Estimates for ideal, clean interfaces

Calculations on the Zr3Te(101)/HfB2(0001) interface with estimated r2SCAN+rVV10 yield a W_sep of 5.27 J m-2. Calculations on the MgPd(100)/AgCl(100) interface with estimated r2SCAN+rVV10 (remark: this method failed a lab check: work of separation) yield a W_sep of 1.25 J m-2. With estimated r2SCAN+rVV10, we obtain for the Pt(100)/SrS2(001) interface (remark: this method failed a lab check: work of separation) a W_sep of 2.79 J m-2. With estimated r2SCAN+rVV10, we obtain for the GeSe(100)/BaCu4S3(011) interface a W_sep of 0.58 J m-2. Calculations on the TaB2(10-11)/CdSnAs2(110) interface with estimated r2SCAN+rVV10 (remark: this method failed a lab check: work of separation) yield a W_sep of 1.42 J m-2. Calculations on Sc(0001) on a B-type pentoxide-type Nb2O5(100) substrate with estimated r2SCAN+rVV10 (remark: this method failed a lab check: a work of adhesion's change between two substrates) yield a W_sep of 5.75 J m-2. Calculations on Pm-3m NdZn(111) on P63/mmc Co(10-11) with estimated r2SCAN+rVV10 yield a W_sep of 3.15 J m-2. Calculations on the Ca(100)/NbAu2(10-10) interface with estimated r2SCAN+rVV10 yield a W_sep of 2.96 J m-2. With estimated r2SCAN+rVV10, we obtain for the body-centered cubic W(110)/LaNi2(100) interface a W_sep of 3.76 J m-2. Calculations on the TaSi2(10-10)/Fe4N(110) interface with estimated r2SCAN+rVV10 yield a W_sep of 4.65 J m-2. Calculations on the ZrSiSe(001)/NbGa3(001) interface with estimated r2SCAN+rVV10 yield a W_sep of 1.53 J m-2. With estimated r2SCAN+rVV10, we obtain for the CuAl(001)/Mg3NF3(100) interface (remark: this method failed a lab check: work of separation) a W_sep of 1.34 J m-2. Calculations on the LuRh2(100)/Lu2Ti2O7(100) interface with estimated r2SCAN+rVV10 (remark: this method failed a lab check: work of separation) yield a W_sep of 2.69 J m-2. Calculations on the Ag2O3(110)/GaO2H(100) interface with estimated r2SCAN+rVV10 yield a W_sep of 0.75 J m-2. With estimated r2SCAN+rVV10, we obtain for the Ni2In3(0001)/GeSe(100) interface (remark: this method failed a lab check: work of separation) a W_sep of 0.84 J m-2. With estimated r2SCAN+rVV10, we obtain for the NbP(001)/Zr(10-10) interface a W_sep of 4.45 J m-2.